Estimates, from a fitted model

Columns: ML-estimated band gap E_g [eV]; ML-estimated heat of formation [eV/atom]; ML-estimated high-frequency permittivity
InAl(CuTe2)2 = 1.4 -0.40 8.5
La2Sb3N7 (C2/c) = 1.9 -0.35 7.1
titanium silver selenide TiAg4Se4 (F-43c) = 1.2 -0.47 7.8
BaAl2Cu2SnS7 = 2.3 -1.1 5.4
In0.477Nb0.053Ga0.37Al0.1As = 1.0 -0.35 11.3
indium gallium phosphide In0.42Ga0.58P = 2.0 -0.45 9.2
copper gallium indium telluride CuGa0.8In0.2Te2 = 1.2 -0.35 9.7
BeCu2SiS4 = 3.4 -0.75 6.1